NaZr4TaSb6Se6 in Cm, Se migration by the vacancy mechanism, path: the easiest
functional: ML-r2SCAN+rVV10 on a learned potential's paths
barrier height for migration: 1.82 eV

Bi₂S₃ in #166, v_Bi migration, ion charge: 3, path: the easiest
functional: ML-HSE06 on a learned potential's paths
barrier height for migration: 1.19 eV

Ra₂ZrSe₄ in #139, v_Se migration, ion charge: -2, path: the easiest
functional: ML-HSE06 on a learned potential's paths
barrier height for migration: 0.71 eV

CaCu₂O₃ in #19, v_Ca migration, ion charge: 2, path: the easiest
functional: ML-HSE06 on a learned potential's paths
barrier height for migration: 1.09 eV

Y2Ag3SbSe6 in C2/m, Ag migration by the interstitial mechanism, charge: 2, path: the easiest
functional: ML-r2SCAN+rVV10 on a learned potential's paths
barrier height for migration: 0.22 eV

Ta₂Nb₂Pd in #69, v_Pd migration, path: the easiest
functional: ML-r2SCAN on a learned potential's paths
barrier height for migration: 1.18 eV

CsLiCdBr4 in Imma, Li migration by the vacancy mechanism, charge: 1, path: the easiest
functional: ML-HSE06 on a learned potential's paths
barrier height for migration: 0.25 eV

CoSc₃As₈ in #221, Asᵢ migration, path: the easiest
functional: ML-r2SCAN on a learned potential's paths
barrier height for migration: 0.37 eV

ZnGeP₂ in #122, v_Zn migration, ion charge: 2, path: the easiest
functional: ML-r2SCAN on a learned potential's paths
barrier height for migration: 1.55 eV

BaGa₄O₇ in #31, v_Ga migration, ion charge: 2, path: the easiest
functional: ML-HSE06 on a learned potential's paths
barrier height for migration: 1.25 eV

CaNb₂O₄ in #63, Oᵢ migration, ion charge: -2, path: the easiest
functional: ML-HSE06 on a learned potential's paths
barrier height for migration: 0.60 eV

TaTe in #129, Teᵢ migration, path: the easiest
functional: ML-r2SCAN+rVV10 on a learned potential's paths
barrier height for migration: 0.36 eV

Au₁₃Ga₂ in #2, Gaᵢ migration, path: the easiest
functional: ML-r2SCAN on a learned potential's paths
barrier height for migration: 0.36 eV

AgZn₂GaSe₄ in #121, Agᵢ migration, ion charge: 1, path: the easiest
functional: ML-HSE06 on a learned potential's paths
barrier height for migration: 0.18 eV

Rh₃InSnSe₂ in #166, v_Se migration, path: the easiest
functional: ML-r2SCAN on a learned potential's paths
barrier height for migration: 1.94 eV

ordered In₀.₇₅Al₀.₂₅As in #215, v_In migration, ion charge: 3, path: the easiest
functional: ML-HSE06 on a learned potential's paths
barrier height for migration: 1.59 eV

Rh₃Sn₂S₂ in #166, Sᵢ migration, path: the easiest
functional: ML-r2SCAN on a learned potential's paths
barrier height for migration: 0.69 eV

Tl₄O(CO₃) in #111, v_Tl migration, ion charge: 2, path: the easiest
functional: ML-HSE06 on a learned potential's paths
barrier height for migration: 0.39 eV

HfUZnN2 in F-43m, Zn migration by the vacancy mechanism, path: the easiest
functional: ML-r2SCAN on a learned potential's paths
barrier height for migration: 0.76 eV

MnTa3N4 in Cmcm, N migration by the interstitial mechanism, path: the easiest
functional: ML-r2SCAN on a learned potential's paths
barrier height for migration: 1.70 eV

AuLa₂O₄ in #62, Auᵢ migration, ion charge: 2, path: the easiest
functional: ML-HSE06 on a learned potential's paths
barrier height for migration: 0.55 eV

Sc₃Fe₂Si₃ in #63, Siᵢ migration, path: the easiest
functional: ML-r2SCAN on a learned potential's paths
barrier height for migration: 1.54 eV

NaTa3O8 in C2/c, Na migration by the interstitial mechanism, charge: 1, path: the easiest
functional: ML-r2SCAN on a learned potential's paths
barrier height for migration: 0.67 eV

Bi₂Ir₂O₇ in #227, v_O migration, path: the easiest
functional: ML-r2SCAN on a learned potential's paths
barrier height for migration: 1.72 eV

Co₄Al₃Ge in #47, Coᵢ migration, path: the easiest
functional: ML-r2SCAN on a learned potential's paths
barrier height for migration: 0.20 eV

CdBeTe₂ in #115, Teᵢ migration, path: the easiest
functional: ML-r2SCAN+rVV10 on a learned potential's paths
barrier height for migration: 0.15 eV

inverse perovskite Ba₃SiO, Baᵢ migration, ion charge: 2, path: the easiest
functional: ML-r2SCAN+rVV10 on a learned potential's paths
barrier height for migration: 0.07 eV

La2Y4TeO12 in R-3, La migration by the vacancy mechanism, charge: 3, path: the easiest
functional: ML-HSE06 on a learned potential's paths
barrier height for migration: 2.45 eV

Sb₂S₃ in #166, v_S migration, ion charge: -2, path: the easiest
functional: ML-HSE06 on a learned potential's paths
barrier height for migration: 0.58 eV

Mn₇Fe in #229, v_Fe migration, path: the easiest
functional: ML-r2SCAN on a learned potential's paths
barrier height for migration: 1.27 eV

SrNp2O6 in P-31m, Sr migration by the vacancy mechanism, charge: 2, path: the easiest
functional: ML-r2SCAN on a learned potential's paths
barrier height for migration: 2.12 eV

Zn₂MnO₄ in #82, Znᵢ migration, ion charge: 2, path: the easiest
functional: ML-r2SCAN+U on a learned potential's paths
barrier height for migration: 0.55 eV